# Estimates from a network trained on simulations for real and hypothetical materials (not calculations)

Within ML-DFT-r2SCAN, Ca4Ce3Mn6BO18 (space group #229) is found to have a predicted energy gap of 0.00 eV.